Machine-learning estimates, not calculations

compound, theory, remark, result
3C-Ag(100) covered by hexagonal Hf5Ge3(10-10), ML-estimated r2SCAN+rVV10, -, separation work 2.73 J/m^2
P4/mmm TiAl(101) on Fm-3m SrTe(100), ML-estimated r2SCAN+rVV10, this method failed a lab check: work of separation, separation work 1.09 J/m^2
hexagonal Ru(10-11) covered by face-centered cubic Pd(110), ML-estimated r2SCAN+rVV10, -, separation work 4.2 J/m^2
I4/mmm TiAl3(001) on R-3m KBiS2(11-20), ML-estimated r2SCAN+rVV10, this method failed a lab check: work of separation, separation work 1.57 J/m^2
F-43m GaP(110) on Pnma La2TiO5(100), ML-estimated r2SCAN+rVV10, -, separation work 1.7 J/m^2
Ibam V6Si5(110) on Cmcm ZrSi2(001), ML-estimated r2SCAN+rVV10, -, separation work 2.8 J/m^2
P21212 Pd7Se4(010) on I4/mmm Sr4P2O(110), ML-estimated r2SCAN+rVV10, this method failed a lab check: work of separation, separation work 1.63 J/m^2
cubic TbHg(111) covered by tetragonal ZrS(001), ML-estimated r2SCAN+rVV10, -, separation work 1.49 J/m^2
hexagonal Si3N4(10-10) covered by antifluorite Rh2P(100), ML-estimated r2SCAN+rVV10, this method failed a lab check: work of separation, separation work 3.31 J/m^2
orthorhombic ZnAs(010) covered by tetragonal CuGaSe2(110), ML-estimated r2SCAN+rVV10, -, separation work 0.68 J/m^2
I4/mcm TiSb2(101) on Pm-3m ZrRu(100), ML-estimated r2SCAN+rVV10, -, separation work 3.51 J/m^2
Fm-3m BaF2(110) on Fddd Sc2Se3(001), ML-estimated r2SCAN+rVV10, -, separation work 0.96 J/m^2
rutile-type RuO2(100) covered by bct In(101), ML-estimated r2SCAN+rVV10, -, separation work 1.68 J/m^2
trigonal Li2CeN2(0001) covered by orthorhombic GaO2H(100), ML-estimated r2SCAN+rVV10, -, separation work 0.81 J/m^2
cubic PbF2(110) covered by antifluorite K2Te(110), ML-estimated r2SCAN+rVV10, -, separation work 0.63 J/m^2
hexagonal NiAs(10-10) covered by hexagonal NbSe2(0001), ML-estimated r2SCAN+rVV10, -, separation work 0.49 J/m^2
Amm2 BaTiO3(100) on Pnma Sb2S3(101), ML-estimated r2SCAN+rVV10, -, separation work 0.56 J/m^2
tetragonal AgLaOS(102) covered by face-centered cubic Pt(100), ML-estimated r2SCAN+rVV10, this method failed a lab check: work of separation, separation work 2.08 J/m^2
cubic CaS(100) covered by cubic FeCo(110), ML-estimated r2SCAN+rVV10, this method failed a lab check: work of separation, separation work 1.08 J/m^2
Mg(0001)/MgB-terminated MgB2(10−14) stack, ML-estimated r2SCAN+rVV10, "this method has passed no lab check, and failed one on pairs that react", ideal work of separation (W_sep) 1.73 J/m^2
orthorhombic PtF4(010) covered by tetragonal NbPd3(001), ML-estimated r2SCAN+rVV10, this method failed a lab check: work of separation, separation work 4.27 J/m^2
Fm-3m Ag(110) on P63/mmc Ti3Al(20-21), ML-estimated r2SCAN+rVV10, -, separation work 2.7 J/m^2
tetragonal LaCuOS(001) covered by cubic YP(100), ML-estimated r2SCAN+rVV10, this method failed a lab check: work of separation, separation work 1.9 J/m^2
Pm-3n Mo3Si(110) on Pmc21 ScAlN2(010) [wurtzite (10-10)], ML-estimated r2SCAN+rVV10, this method failed a lab check: work of separation, separation work 3.02 J/m^2
cubic InP(100) covered by cubic GaSb(100), ML-estimated r2SCAN+rVV10, -, separation work 2.53 J/m^2
tetragonal Ni2B(110) covered by monoclinic NbTe2(20-1), ML-estimated r2SCAN+rVV10, -, separation work 1.83 J/m^2
cubic Si(100) covered by cubic CeO2(111), ML-estimated r2SCAN+rVV10, -, separation work 1.82 J/m^2
P42/mnm RuO2(110) on Fd-3m HfMo2(110), ML-estimated r2SCAN+rVV10, -, separation work 5.06 J/m^2
face-centered cubic Pt(110) covered by orthorhombic perovskite SrNbO3(010), ML-estimated r2SCAN+rVV10, -, separation work 3.1 J/m^2
Fd-3m LaPt2(100) on P63mc InN(10-10), ML-estimated r2SCAN+rVV10, this method failed a lab check: work of separation, separation work 2.91 J/m^2
hexagonal close-packed Lu(10-10) covered by cubic LaRu2(100), ML-estimated r2SCAN+rVV10, -, separation work 3.53 J/m^2
R3m Sb2TeSe2(0001) on R3m MoS2(0001), ML-estimated r2SCAN+rVV10, -, separation work 0.28 J/m^2